Estimates, from a fitted model

# ML-estimated total thermal conductivity [W/(m K)]; ML-estimated temperature of fusion [kelvins]; ML-estimated hardness [GPa]; ML-estimated formation enthalpy [eV/at.]; ML-estimated Young's modulus [gigapascals]
Ge<sub>0.23</sub>Sn<sub>0.77</sub>Bi<sub>2</sub>Te<sub>4</sub> is 0.66, 838, 0.60, -0.25, 47.5
InTlO<sub>2</sub> is 2.9, 1328, 3.05, -1.37, 88
KSiPS<sub>5</sub> is 1.5, 861, 1.82, -0.86, 28.6
SnBaAsP is 1.6, 1163, 3.48, -0.71, 55
Ca<sub>0.9</sub>Sr<sub>0.1</sub>F<sub>2</sub> is 5.2, 1543, 1.86, -4.24, 101
Yb3Tm4GaS12 is 1.4, 1695, 3.63, -2.11, 89
Tm<sub>0.001</sub>Mg<sub>0.999</sub>WO<sub>4</sub> is 4.4, 1723, 8.2, -2.63, 175
RbCeTe1.88S0.12 is 0.9, 1447, 1.19, -1.67, 35.4